Crystal, Space group, Theory, Result
NiIrGe, "Pnma, orthorhombic", ML-r2SCAN, wavelength of the dip in reflectivity 473 nm
Ba₄As₂Te, "I-42d, tetragonal", ML-r2SCAN+rVV10 and r2SCAN, average longitudinal optical (LO) phonon energy 17.1 meV